Surrogate-model predictions for materials that may not exist (not first-principles results):

NbP (001)/NiSi3P4 (100) interface
functional: ML-r²SCAN+rVV10
shortest distance across the interface: 2.40 angstrom

Ba2BiSbO6 (01-12)/BaMgF4 (010) interface, fit 2
functional: ML-r²SCAN+rVV10
shortest distance across the interface: 2.40 angstrom

LaOS (110)/AgIn5Se8 (001) interface
functional: ML-r²SCAN+rVV10
shortest distance across the interface: 2.37 angstrom

Sb2Te (0001)/tetragonal TiS2 (101) interface, fit 2
functional: ML-r²SCAN+rVV10
shortest distance across the interface: 2.96 angstrom

MgAl2C2 (10-11)/Si (111) interface
functional: ML-r²SCAN+rVV10
shortest distance across the interface: 1.90 angstrom

LaGaO3 (001)/tetragonal BaTiO3 (100) interface, fit 2
functional: ML-r²SCAN+rVV10
shortest distance across the interface: 1.87 angstrom

F-43m SiGe(110) on Pbam PbZrO3(001)
functional: ML-r²SCAN+rVV10
shortest distance across the interface: 1.70 angstrom

Cs2PtCl6 (110)/WS2 (0001) interface
functional: ML-r²SCAN+rVV10
shortest distance across the interface: 3.38 angstrom

MgI2 (0001)/AlGaN2 (010) [wurtzite (10-10)] interface
functional: ML-r²SCAN+rVV10
shortest distance across the interface: 3.32 angstrom

hexagonal CuAlO2 (10-10)/hexagonal ZnS (0001)A [4H polytype] interface
functional: ML-r²SCAN+rVV10
shortest distance across the interface: 2.03 angstrom

CsF (110)/V2O5 (001) interface
functional: ML-r²SCAN+rVV10
shortest distance across the interface: 3.03 angstrom

Se (10-10)/GeSe (001) interface
functional: ML-r²SCAN+rVV10
shortest distance across the interface: 2.93 angstrom

LiI (100)/TaN (10-10) [P-6m2] interface
functional: ML-r²SCAN+rVV10
shortest distance across the interface: 2.26 angstrom

TiPtGe (110)/Sr2B2O5 (001) interface
functional: ML-r²SCAN+rVV10
shortest distance across the interface: 1.92 angstrom

cubic ZnS (110)/Ba2ZnSb2 (010) interface
functional: ML-r²SCAN+rVV10
shortest distance across the interface: 2.73 angstrom

MgAl2O4 (110)/hexagonal CdSe (0001)A interface
functional: ML-r²SCAN+rVV10
shortest distance across the interface: 2.23 angstrom